ML-DFT-r2SCAN gives Ca₉NpAgC₉Se₅ [P1̄] a modulus of hydrostatic compression of 58 GPa.